Surrogate-model predictions

* C, Co on the C site paired with a C vacancy with charge 0, diamond-cubic: ML-predicted r2SCAN kinetic barrier to long-range diffusion 7.48 eV
* ZnSe in F-43m, +4 state of Si interstitial, zinc-blende: ML-predicted r2SCAN rate-limiting migration barrier 1.86 eV
* GaSb in F-43m, interstitially diffusing Ta carrying total charge +2, zinc-blende: ML-r2SCAN kinetic barrier to long-range diffusion 1.52 eV
* HfO2 in Pca21, N on the O site paired with a O vacancy [+1], polar orthorhombic: ML-predicted HSE06 migration energy 1.44 eV
* SnO in P4/nmm, C hopping via vacancies, tetragonal, on O's site, paired with a vacancy of O, charge +2: ML-estimated r2SCAN migration barrier 1.37 eV
* wurtzite AlN, Mo on interstitial sites, q = +3: ML-HSE06 migration barrier 2.25 eV
* HfZrO4, Si in interstitial configuration carrying total charge 0, ordered ferroelectric: estimated r2SCAN long-range migration barrier 1.25 eV
* ZnO in P63mc, Zr migration by the vacancy mechanism, wurtzite, on Zn's site, paired with a vacancy of Zn, charge 0: ML-estimated HSE06 migration barrier 1.69 eV
* ZrSiO4, interstitial S atom carrying total charge +2, zircon-type: ML-predicted r2SCAN migration barrier 1.38 eV
* Y3Al5O12 in Ia-3d, Ru on interstitial sites carrying total charge +2, garnet: estimated r2SCAN kinetic barrier to long-range diffusion 1.41 eV
* YF3, Ta_i in the +5 charge state, orthorhombic: surrogate r2SCAN activation energy for migration 2.54 eV
* bulk hexagonal BN, Cl_N bound to a nearest-neighbour N vacancy in charge state +3: ML-r2SCAN diffusion barrier 5.22 eV
* LaAlO3 in R-3c, Sn atom at an interstitial site in the 0 charge state, rhombohedral: surrogate r2SCAN diffusion barrier 0.97 eV
* LiTaO3 in R3c, Zr on interstitial sites carrying total charge +4, rhombohedral: estimated HSE06 energy barrier for diffusion (excluding formation) 3.61 eV
* monoclinic ZrO2, substitutional Lu on the Zr sublattice diffusing with a Zr vacancy carrying total charge -5: estimated r2SCAN migration barrier 2.59 eV
* fcc Ag, Pd on the Ag site paired with a Ag vacancy: ML-predicted r2SCAN migration barrier 0.76 eV
* BeO, interstitial Au atom, q = -1, wurtzite: estimated r2SCAN diffusion barrier 1.03 eV
* Y2O3 in Ia-3, mobile interstitial W [+4], bixbyite: surrogate r2SCAN migration energy 2.21 eV
* Al2O3, P_Al bound to a nearest-neighbour Al vacancy carrying total charge -1, corundum: ML-estimated r2SCAN rate-limiting migration barrier 2.69 eV
* GaN, W(i), q = +1, wurtzite: ML-estimated r2SCAN rate-limiting migration barrier 1.2 eV
* 4H-SiC, Mn_Si bound to a nearest-neighbour Si vacancy in the +3 charge state: ML-HSE06 migration enthalpy 5.56 eV
* germanium, +1 state of the Ru interstitial: ML-estimated r2SCAN migration barrier 0.6 eV
* SnO2 in P42/mnm, Ga interstitial in the +1 charge state, rutile: ML-predicted r2SCAN long-range migration barrier 0.61 eV
* crystalline InGaZnO4, with Ga and Zn ordered in rows, interstitial Ar atom in charge state 0: ML-estimated HSE06 rate-limiting migration barrier 1.05 eV